| Formula | Symmetry | Theory | Total (electronic + ionic) dielectric constant |
|---|---|---|---|
| LiCu2GaPt2O8 | Imm2 | ML-r2SCAN+U, with HSE06's ε∞ | 9.8 |